Estimates from a network trained on simulations for possibly hypothetical materials (not simulated directly):

ML-r²SCAN run on Nb in Ni at 850 K finished: grain boundary segregation free energy = -0.60 eV
an ML model of a dielectric-dependent hybrid with spin–orbit coupling run on junction between PbSnO₃ and KNbO₃ (substrate: AgSbO₃(001)) (remark: this method failed a lab check) finished: CBM of the second layer relative to the first layer = -0.80 eV
ML-r²SCAN run on Sc5Ir6Sn in R32 finished: Drude plasma energy ħΩ_p = 2.84 eV
ML-HSE06 run on La₃GdO₆ in #82, O vacancy (V(O)) (remark: further charges may be stable) finished: ε(+/0) − E_v = 4.27 eV
ML-r²SCAN run on BiZnF₅ in #15 finished: electron effective mass = 1.01 mₑ
ML-HSE06 run on NaCoPtO₄ (001) in #74, from the bulk band edges finished: ionization potential (IP) = 5.81 eV
ML-r2SCAN+U run on KAlTiSiO₆ in #88 finished: formation enthalpy = -3.09 eV/atom
ML-r²SCAN run on Cu with Li in solid solution (450 K) finished: grain boundary segregation free energy = -0.26 eV